Machine-learning estimates, not calculations

[ML-estimated r2SCAN+rVV10] P-3m1 Ag2F(10-10) on P-3m1 Co2AlSi2(01-11): interfacial work of separation = 2.3 J/m^2